Properties predicted by machine learning:

- Ge₂Si₂Sr₃ (P4/mmm): ML-r2SCAN estimated bandgap energy 0.00 eV
- HfN₂Sr (R-3m), neutral nitrogen vacancy (V(N)), N-rich limit: ML-r2SCAN E_form 2.83 eV